Predictions of a model fitted to DFT for known or invented materials (not calculations):

ordered Cs4.5Rb1.5BrO2F (P2_1/c, #14); ML-r2SCAN+rVV10; estimated band gap: 1.4 eV